Q: What does ML-DFT-r2SCAN give for Sc2CdSe2 in P4/nmm, tetragonal?
A: The formation energy from the elements is -1.34 eV atom⁻¹.

Q: What does ML-r2SCAN+U give for Sr4TaVO8 in Cmmm?
A: The incompressibility is 132 GPa.

Q: What does ML-r2SCAN+U give for CuBiF5 in Cmcm, orthorhombic (remark: without LO-TO splitting)?
A: The ω_max(Γ) is 535 cm^-1.

Q: What does ML-r2SCAN+rVV10 with HSE06 band edges give for an YCu5(0001) (P6/mmm) contact on Sr2Nb2O7(010) (Cmc2_1), coincidence cell 2 (remark: this method failed a lab check)?
A: The n-type barrier height is -0.07 eV.

Task: estimate the ML-HSE06+SOC result for a GaPSb (Sb fraction 0.4375)/In0.125Ga0.875As0.625P0.375 heterostructure grown on GaAs(001) (remark: this method failed a lab check).
Answer: valence band offset (first layer relative to the second layer) 0.46 eV

Q: What does ML-r2SCAN+U give for Zn and Ni on each other's sites in Sn2NiZnO6 in I4/m (charge: 0)?
A: The formation energy of a pair of neighbouring anti-site defects is 0.20 eV.

Task: estimate the ML-r2SCAN with HSE06 band edges result for Nd(Na) in NaPbF3 in Pnma, orthorhombic (remark: further charges may be stable; 4f levels left out).
Answer: trap level Et − Ev (0/−1) 4.74 eV

Q: What does ML-HSE06+SOC give for an InGaP (In fraction 0.5)/AlAs heterostructure grown on GaP0.625Sb0.375(001) (remark: this method failed a lab check)?
A: The valence band offset (first layer relative to the second layer) is 0.09 eV.

Q: What does ML-r2SCAN+rVV10 give for C15Li11ReO4 in Cmc2_1, orthorhombic?
A: The formation energy from the elements is -0.64 eV atom⁻¹.

Q: What does ML-r2SCAN with HSE06 band edges give for Cl(Se) in silver bismuth diselenide in R-3m, rhombohedral (remark: further charges may be stable)?
A: The trap level Et − Ev (+1/0) is 0.70 eV.

Task: estimate the ML-DFT-r2SCAN result for H27C29N4O9 in P2_1/c, monoclinic.
Answer: mh 12.4 m0

Task: estimate the ML-r2SCAN+rVV10 with HSE06 band edges result for CuAu(101) on NaTaO3(010) (orthorhombic perovskite structure).
Answer: n-type barrier height 0.88 eV

Q: What does ML-DFT-r2SCAN give for ScNi deposited on AlGaN2(000-1)?
A: The γ_int is -0.55 J m⁻².

Q: What does ML-r2SCAN+rVV10 give for Hf0.77Zr0.17Si0.06OxNy glass (N/(N+O) = 0.05) (remark: a learned potential made the glass)?
A: The Young's modulus is 147 GPa.

Task: estimate the ML-GW (G0W0@r2SCAN) result for C13H14O4 in P-1, triclinic.
Answer: predicted bandgap energy 5.34 eV

Task: estimate the ML-HSE06 on a learned potential's paths result for S diffusing interstitially in BeB2S4 in I-4, tetragonal (path: the easiest).
Answer: migration barrier Em 0.40 eV